Zr₅Sc₃N₈ [R3̄m] | ML-r2SCAN | abs. cross section per particle volume (small sphere in water, 400–700 nm) 53 μm²/μm³
CoLa₂Ca [P6₃/mmc] | ML-r2SCAN | abs. cross section per particle volume (small sphere in water, 400–700 nm) 21 μm²/μm³